- junction between Si0.125Ge0.75Sn0.125 and MgS1−xSex (x = 0.3125), coherently strained to (001)-oriented Si0.75Ge0.25: ML-HSE06 with spin–orbit coupling (remark: this method failed a lab check) electron barrier from the first layer into the second 0.39 eV
- MgS0.0625Se0.9375/InP on InP(001): ML-HSE06 with spin–orbit coupling (remark: this method failed a lab check) electron barrier from the first layer into the second -0.80 eV
- junction between GaAs1−xSbx (x = 0.75) and In0.6875Al0.3125As0.875Sb0.125, coherently strained to (001)-oriented InP: ML-HSE06 with spin–orbit coupling (remark: this method failed a lab check) electron barrier from the first layer into the second -0.39 eV
- In0.3125Ga0.6875As0.3125Sb0.6875/In0.5Al0.5Sb on InAs0.875P0.125(001): ML-HSE06 with spin–orbit coupling (remark: this method failed a lab check) electron barrier from the first layer into the second 0.70 eV
- InAs0.9375Sb0.0625/In0.625Al0.375P on InAs(001): ML-HSE06 with spin–orbit coupling (remark: this method failed a lab check) electron barrier from the first layer into the second 0.88 eV
- Si0.3125Ge0.6875/Si0.5Ge0.5 on Si0.9375Ge0.0625(001): ML-HSE06 with spin–orbit coupling (remark: this method failed a lab check) electron barrier from the first layer into the second -0.07 eV
- junction between Al0.1875Ga0.8125As0.75Sb0.25 and GaAs1−xPx (x = 0.4375), coherently strained to (001)-oriented Al0.4375Ga0.5625As: ML-HSE06 with spin–orbit coupling (remark: this method failed a lab check) electron barrier from the first layer into the second 0.07 eV
- junction between ZnS1−xTex (x = 0.375) and Al0.3125Ga0.6875As0.25Sb0.75, coherently strained to (110)-oriented InP: ML-HSE06 with spin–orbit coupling (remark: this method failed a lab check) electron barrier from the first layer into the second 0.34 eV